Rough figures, taken from calculations and perturbed at random

Q: What does approximate HSE06 give for the first-neighbour pair formed by the Ga-on-Zr substitution and the O vacancy in monoclinic ZrO2?
A: The binding energy for E_F pinned at the conduction band's bottom is 1.3 eV.

Q: What does approximate HSE06 give for substitutional Cl on the O sublattice next to a N atom occupying an O site in wurtzite ZnO?
A: The transition level for +1/0 relative to the VBM is 0.63 eV.